A fitted model's guesses for materials that may not exist (not calculations).

We ran ML-r2SCAN+rVV10 with HSE06 band edges on a molybdenum dopant on an arsenic site in Ba2SrAs4 (Fdd2) (remark: further charges may be stable) and found that its (0/1+) defect level above the top of the valence band is 0.68 eV.
We ran ML-HSE on interstitial oxygen in CsScO2 (R-3m) (remark: further charges may be stable) and found that its (0/1+) defect level above the top of the valence band is 0.62 eV.
We ran ML-DD-RSH-CAM on a holmium dopant on a copper site in KCu2NbSe4 (Ama2) (remark: further charges may be stable; 4f levels left out) and found that its (0/1+) defect level above the top of the valence band is 1.96 eV.
We ran ML-DD-RSH-CAM on interstitial barium in Ba2TmBiO6 (R-3) (remark: further charges may be stable; 4f levels left out) and found that its (0/1+) defect level above the top of the valence band is 3.90 eV.